Predictions of a model fitted to DFT (not first-principles results):

- Sr9W4O21 (R-3c): ML-r²SCAN isotopically pure average lattice thermal conductivity at 300 K (r2SCAN, BTE) 1.54 W/m·K
- NdFeCrO6 (P3): ML-DD-r²SCANH with spin-orbit coupling (remark: 4f levels left out) predicted band gap E_g 2.51 eV